Predictions of a model fitted to DFT for real and hypothetical materials.

[ML-r2SCAN meta-GGA] Sc2PdB3N3Sb (space group P-6): shear modulus = 52 GPa
[ML-r2SCAN meta-GGA] Y8Be7Si8As (space group I41md), (100) surface: adsorption energy of F by r2SCAN = -2.88 eV
[ML-r2SCAN meta-GGA] largely disordered Hf3Cu on an a-HfO2 substrate, interfacial oxygen 4.5 nm⁻² (remark: a learned potential made the glass; this method failed a lab check): effective work function = 3.58 eV
[ML-r2SCAN meta-GGA] monoclinic Pt-Ag-Au compound Pt2Ag2Au3 (space group #12): bulk modulus = 162 GPa